Surrogate-model predictions

estimated HSE06 hybrid DFT run on baddeleyite-type HfO2, vanadium interstitial defect complexed with an O vacancy (remark: shallow levels aren't counted) finished: transition level above valence band (+1/0) = 4.11 eV
ML-estimated HSE06 run on 4H-SiC, In on C's site next to interstitial F finished: pair binding energy at total charge -2 = 0.09 eV
estimated HSE06 run on α-Al2O3, nearest-neighbor pair of Li on the Al site and substitutional B on the Al sublattice finished: complex binding energy, B_Al(+1) + Li_Al(0) → B_Al–Li_Al(+1) = 1.11 eV